# Neural-network predictions for possibly hypothetical materials (not first-principles results)

Within ML-r2SCAN+rVV10, the Cd5S4Te (10-10) surface in P3m1 is found to have a surface energy of 0.44 J/m2.
Within ML-r2SCAN+rVV10, the (2-10) surface of Ba2LaGaTe5 in P-1 is found to have a surface energy of 0.45 J/m2.
Within ML-r2SCAN meta-GGA, the Y2Zn (101) surface in I4/mcm is found to have a surface energy of 1.09 J/m2.
the FeMo4Sc5 (11-23) surface in R-3m was studied in ML-r2SCAN meta-GGA, where its surface energy equals 1.56 J/m2.
The (010) surface of Zn3TeSe2 in Imm2 was studied in ML-r2SCAN+rVV10, where its surface energy equals 0.48 J/m2.
Within ML-r2SCAN meta-GGA, the (10-10) surface of Mg2MnTi3 in P63/mmc is found to have a surface energy of 1.41 J/m2.
the CuSe2Ta (11-20) surface in P63mc was studied in ML-r2SCAN+rVV10, where its surface energy equals 0.84 J/m2.
the Cr2O10SnTe2 (101) surface in P-1 was studied in ML-r2SCAN+U, where its surface energy equals 0.96 J/m2.
the Al2PrTe (10-17) surface in R-3m was studied in ML-r2SCAN meta-GGA, where its surface energy equals 0.59 J/m2.
The (112) surface of Rb2ReOCl5 in I4mm was studied in ML-r2SCAN+rVV10, where its surface energy equals 0.21 J/m2.
Within ML-r2SCAN meta-GGA, the Mo2N (110) surface in Pbcn is found to have a surface energy of 2.74 J/m2.
Within ML-r2SCAN+U, the CoO4Sr2Zn (01-1) surface in P1 is found to have a surface energy of 0.92 J/m2.